| Compound | Theory | Remark | Change in threshold voltage [V] |
|---|---|---|---|
| amorphous SiO2/HfO2 with an oxide layer of Ag, at 3.6×10¹⁴ cations/cm² | ML-r²SCAN | a learned potential made the glass; this method failed a lab check; the HfO2 is largely crystalline | -0.945 |
| stack with a mixed oxide of cerium (75%) and thorium (25%) between amorphous SiO2 and amorphous HfO2 | ML-r²SCAN | a learned potential made the glass; this method failed a lab check; the HfO2 is largely crystalline | -0.470 |
| stack with a mixed oxide of vanadium (75%) and polonium (25%) between amorphous SiO2 and amorphous HfO2 | ML-r²SCAN | a learned potential made the glass; this method failed a lab check; the HfO2 is largely crystalline | -0.601 |
| stack with a mixed oxide of cerium (50%) and tellurium (50%) between amorphous SiO2 and amorphous HfO2 | ML-r²SCAN | a learned potential made the glass; this method failed a lab check; the HfO2 is largely crystalline | -0.630 |
| AlO_x-inserted amorphous SiO2/HfO2 at a cation dose of 10.9×10¹⁴ cm⁻² | ML-r²SCAN | a learned potential made the glass; this method failed a lab check; the HfO2 is largely crystalline | 0.200 |
| amorphous SiO2/HfO2 with a mixed-oxide dipole layer (50% Al, 50% Bi, 10.9×10¹⁴ cations/cm²) | ML-r²SCAN | a learned potential made the glass; this method failed a lab check; the HfO2 is largely crystalline | -0.355 |
| TbO_x-inserted amorphous SiO2/HfO2 at a cation dose of 3.6×10¹⁴ cm⁻² | ML-r²SCAN | a learned potential made the glass; this method failed a lab check; the HfO2 is largely crystalline | -0.410 |
| stack with a mixed oxide of titanium (75%) and holmium (25%) between amorphous SiO2 and amorphous HfO2 | ML-r²SCAN | a learned potential made the glass; this method failed a lab check; the HfO2 is largely crystalline | -0.111 |
| stack with a mixed oxide of beryllium (75%) and actinium (25%) between amorphous SiO2 and amorphous HfO2 | ML-r²SCAN | a learned potential made the glass; this method failed a lab check; the HfO2 is largely crystalline | -0.164 |
| stack with a mixed oxide of tin (50%) and samarium (50%) between amorphous SiO2 and amorphous HfO2 | ML-r²SCAN | a learned potential made the glass; this method failed a lab check; the HfO2 is largely crystalline | -0.259 |
| stack with a mixed oxide of cesium (50%) and niobium (50%) between amorphous SiO2 and amorphous HfO2 | ML-r²SCAN | a learned potential made the glass; this method failed a lab check; the HfO2 is largely crystalline | -1.214 |
| amorphous SiO2/HfO2 with an oxide layer of 75% Mo and 25% Sc | ML-r²SCAN | a learned potential made the glass; this method failed a lab check; the HfO2 is largely crystalline | -0.197 |